# Machine-learning estimates for possibly hypothetical materials

## FeNi2Zn [Pmma]
ML-r2SCAN results
plasma energy: 5.65 eV